Surrogate-model predictions

Task: estimate the surrogate DFT-HSE06 result for Nb replacing Ga paired with a Ga vacancy defect (Nb<sub>Ga</sub>–Vac<sub>Ga</sub>) in wurtzite gallium mononitride (remark: shallow levels aren't counted).
Answer: transition level above valence band (-1/-2) 3.12 eV

Q: What does estimated DFT-HSE06 give for Hf replacing Ga paired with Si replacing O (Hf<sub>Ga</sub>–Si<sub>O</sub>) in beta-gallium sesquioxide in C2/m?
A: The binding energy (positive if they attract) (Hf_Ga(+1) + Si_O(0) → Hf_Ga–Si_O(+1)) is -0.25 eV.

Task: estimate the ML-DFT-HSE06 result for Sn replacing Si paired with the H interstitial (Sn<sub>Si</sub>–H<sub>i</sub>) in 4H-carborundum.
Answer: binding energy (positive if they attract) (Sn_Si(0) + H_i(+1) → Sn_Si–H_i(+1)) 0.21 eV

Task: estimate the ML-DFT-HSE06 result for Li replacing Zr paired with Mg replacing Zr (Li<sub>Zr</sub>–Mg<sub>Zr</sub>) in monoclinic zirconium(IV) oxide in P2<sub>1</sub>/c.
Answer: binding energy (positive if they attract) (Li_Zr(-1) + Mg_Zr(-2) → Li_Zr–Mg_Zr(-3)) 0.42 eV

Task: estimate the ML-DFT-HSE06 result for Ca replacing Hf paired with the Be interstitial (Ca<sub>Hf</sub>–Be<sub>i</sub>) in monoclinic hafnium zirconate in Pc (an ordered alloy) (remark: shallow levels aren't counted).
Answer: transition level above valence band (+2/0) 0.76 eV

Q: What does surrogate DFT-r2SCAN give for migration of the As interstitial in diamond-cubic elemental silicon (q = 0)?
A: The migration barrier is 0.29 eV.

Task: estimate the estimated DFT-HSE06 result for Fe replacing Cd paired with P replacing Te (Fe<sub>Cd</sub>–P<sub>Te</sub>) in zinc-blende cadmium(II) telluride in F-43m.
Answer: binding energy (positive if they attract) (Fe_Cd(0) + P_Te(+1) → Fe_Cd–P_Te(+1)) 0.42 eV

Task: estimate the ML-DFT-HSE06 result for Fe replacing B paired with the Na interstitial (Fe<sub>B</sub>–Na<sub>i</sub>) in hexagonal boron nitride.
Answer: binding energy (positive if they attract) (Fe_B(0) + Na_i(+1) → Fe_B–Na_i(+1)) 0.67 eV

Task: estimate the ML-predicted DFT-HSE06 result for Sn replacing Hf paired with Ta replacing Hf (Sn<sub>Hf</sub>–Ta<sub>Hf</sub>) in orthorhombic hafnium(IV) oxide in Pca2<sub>1</sub> (remark: shallow levels aren't counted).
Answer: transition level above valence band (-1/-2) 4.96 eV

Task: estimate the ML-predicted DFT-HSE06 result for Re replacing Si paired with Zr replacing Si (Re<sub>Si</sub>–Zr<sub>Si</sub>) in low quartz (silicon(IV) oxide).
Answer: binding energy (positive if they attract) (Re_Si(-1) + Zr_Si(0) → Re_Si–Zr_Si(-1)) 0.73 eV

Q: What does estimated DFT-HSE06 give for Lu replacing Al paired with the Cr interstitial (Lu<sub>Al</sub>–Cr<sub>i</sub>) in alpha-aluminum(III) oxide in R-3c?
A: The binding energy (positive if they attract) (between neutral defects) is 0.47 eV.

Task: estimate the estimated DFT-HSE06 result for migration of the Cr interstitial in fluorite-type calcium difluoride (q = 0).
Answer: migration barrier 0.91 eV